Rough figures, taken from calculations and perturbed at random

crystal  symmetry  system  theory  remark  binding energy at E_F = the host's own trapped hole's level [eV]
HfO2  Pca21  nearest-neighbour configuration of a single Si atom replacing Hf and one La atom in place of a host Hf atom  approximate HSE06  the host may rearrange around La_Hf–Si_Hf(+2); the host may rearrange around La_Hf(+2)  0.59